Estimates, from a fitted model

# ML-estimated refractive index; ML-estimated static dielectric constant; ML-estimated mean atomic volume [Å^3]
KNdEuH2O2 2.23 15 16.46
K2Cu2Te3O12 1.90 9 14.03
DyGaSbP 3.89 20 24.1
R-3c NiSnO3 2.10 11 10.84
TiGa2H2SeO9 1.86 13 11.05
Co2Li2O12S3 1.62 6.9 11.25
In3Zn2BrN4 2.45 12 16.30
Cs2KH3 1.69 11 29.4
H12MgNa2O14Te2 1.59 7.3 9.37
InH2CaO2F3 1.56 9 11.28
Be0.72Zn0.28Se 2.41 7.9 18.51
Cmcm NaInF4 1.40 6.9 13.31
HfTeO 2.99 21 20.1
CaAgH3 2.12 14 11.65
Mn0.978Fe0.0128V0.0032Al0.006CO3 1.78 8 10.28
RhPO4 2.17 6.8 11.41